Surrogate-model predictions

ML-predicted r²SCAN+rVV10 gives Fdd2 Sr₃As₄(010) with a Pm3̄m TmAu(110) overlayer (remark: this method failed a lab check: work of separation) a work of separation (WoS) of 1.41 J/m^2.
ML-predicted r²SCAN+rVV10 gives F4̄3m zinc sulfide (110) with a Fm3̄m lanthanum monosulfide (100) overlayer (remark: this method failed a lab check: work of separation) a work of separation (WoS) of 0.76 J/m^2.
ML-predicted r²SCAN+rVV10 gives Im3̄m tungsten(100) with an Imma BaAg₂(011) overlayer a work of separation (WoS) of 2.3 J/m^2.
ML-predicted r²SCAN+rVV10 gives I4̄2d zinc germanium arsenide (100) with a P4/nmm praseodymium oxyiodide (001) overlayer a work of separation (WoS) of 0.24 J/m^2.
ML-predicted r²SCAN+rVV10 gives Pm3̄n Mo₃Ge(100) with a P4/mbm Hf₃Si₂(100) overlayer a work of separation (WoS) of 4.26 J/m^2.
ML-predicted r²SCAN+rVV10 predicts that Fm-3m Ag(110) on I4/mmm TiAl3(112) has a work of separation (WoS) of 2.1 J/m^2.
ML-predicted r²SCAN+rVV10 gives F4̄3m boron nitride (110) with a P6/mmm aluminum diboride (0001) overlayer (remark: this method failed a lab check: work of separation) a work of separation (WoS) of 1.51 J/m^2.
ML-predicted r²SCAN+rVV10 predicts that Pm3̄n Nb₃Au(111) with an Im3̄m vanadium(110) overlayer has a work of separation (WoS) of 4.34 J/m^2.